Estimates for ideal, clean interfaces

Compound & Theory & Remark & Work of separation W_sep [J m-2] \\
\hline
orthorhombic V3B4 (001)/tetragonal Co2B (110) interface & estimated r2SCAN+rVV10 & - & 5.08 \\
cubic ZrIr3 (100)/cubic LaPt2 (110) interface & estimated r2SCAN+rVV10 & - & 3.72 \\
tetragonal NbP (103)/rhombohedral RbHoS2 (10-14) interface & estimated r2SCAN+rVV10 & this method failed a lab check: work of separation & 0.63 \\
cubic Fe (110)/cubic PdCu3 (110) interface & estimated r2SCAN+rVV10 & - & 3.4 \\
cubic LaS (100)/bcc Nb (110) interface & estimated r2SCAN+rVV10 & - & 1.9 \\
P4/nmm PrOCl(001) on F-43m CdS(100) & estimated r2SCAN+rVV10 & - & 0.58 \\
orthorhombic ScSi (010)/α-Ta (111) interface & estimated r2SCAN+rVV10 & - & 3.36 \\
cubic NbRuSb (110)/tetragonal HfO2 (100) interface & estimated r2SCAN+rVV10 & - & 1.94 \\
D8m V5Si3 (101)/hexagonal Na3Sb (0001) interface & estimated r2SCAN+rVV10 & this method failed a lab check: work of separation & 1.2 \\
Cmcm TaB(010) on R-3m YOF(0001) & estimated r2SCAN+rVV10 & this method failed a lab check: work of separation & 1.25 \\
tetragonal CoPt (101)/cementite-type Cr3C (010) interface & estimated r2SCAN+rVV10 & - & 5.49 \\
rhombohedral B13C2 (0001)/L12 NbIr3 (111) interface & estimated r2SCAN+rVV10 & - & 5.8 \\
delafossite PtCoO2 (01-12)/NaCl-type NdTe (100) interface & estimated r2SCAN+rVV10 & - & 2.16 \\
Ni (111) on BaO-terminated BaSnO3 (001) & estimated r2SCAN+rVV10 & this method failed a lab check: a work of adhesion's change between two substrates & 0.84 \\
hexagonal Ru7B3 (0001)/hexagonal LaCu2 (10-10) interface & estimated r2SCAN+rVV10 & - & 3.86 \\
hexagonal V2AlC (0001)/monoclinic MoO2 (10-1) interface & estimated r2SCAN+rVV10 & - & 4.66 \\
hexagonal MgB2 (10-10)/orthorhombic CoB (001) interface & estimated r2SCAN+rVV10 & - & 4.91 \\
P-6m2 TaN(11-20) on Pm-3n W(100) & estimated r2SCAN+rVV10 & - & 5.27 \\
Pm-3m AuZn(100) on Fm-3m CaTe(100) & estimated r2SCAN+rVV10 & this method failed a lab check: work of separation & 0.93 \\
Cmcm ScGe(111) on C2/c NdNbO4(010) & estimated r2SCAN+rVV10 & this method failed a lab check: work of separation & 1.17 \\
cubic TiC (100)/tetragonal AgGaSe2 (101) interface & estimated r2SCAN+rVV10 & this method failed a lab check: work of separation & 0.92 \\
C2/m Ga2O3(100) on F-43m CuI(110) & estimated r2SCAN+rVV10 & - & 0.23 \\
P-6m2 TaN(10-10) on I4/mmm MoSi2(101) & estimated r2SCAN+rVV10 & - & 2.28 \\
β-Ta2N (11-2-1)/face-centered cubic Ni (110) interface & estimated r2SCAN+rVV10 & - & 4.19 \\